Cd2SeTe(001)/NbC interface by ML-r2SCAN => interfacial energy 0.8 J/m^2
AlGaN2(0001)/SrGe interface by ML-r2SCAN => interfacial energy 1.3 J/m^2
CdZnTe2(110)/Mg interface by ML-r2SCAN => interfacial energy -0.4 J/m^2
InAs(110)/HfB2 interface by ML-r2SCAN => interfacial energy 1.9 J/m^2